Output of a DFT surrogate for known or invented materials (not first-principles results)

When SiGe (110) covered by NiSb2 is calculated with ML-r²SCAN with HSE06 band edges (remark: this method failed a lab check), the electron barrier is 0.79 eV.